Predictions of a model fitted to DFT (not first-principles results).

MoO5Tl4 (I-4) by ML-r2SCAN shifted to the HSE06 gap -> efficiency of an ideal solar cell 0.5 μm thick by direct absorption 2.5 %